Estimated by a model fitted to DFT

{"compound": "LaPd3(110) [Pm-3m] deposited on Y2C3(110) [I-43d]", "method": "ML-estimated r2SCAN+rVV10", "W_sep [J/m^2]": 3.17}
{"compound": "Mo(110)/Ni2Si(101) (Co2Si structure) interface", "method": "ML-estimated r2SCAN+rVV10", "remark": "this method has passed no lab check, and failed one on pairs that react", "W_sep [J/m^2]": 4.64}
{"compound": "Fm-3m ZrN(100) on Pm-3m LuPd(100)", "method": "ML-estimated r2SCAN+rVV10", "W_sep [J/m^2]": 3.37}
{"compound": "TiB2(10-11) [P6/mmm] deposited on HfB2(0001) [P6/mmm]", "method": "ML-estimated r2SCAN+rVV10", "W_sep [J/m^2]": 4.9}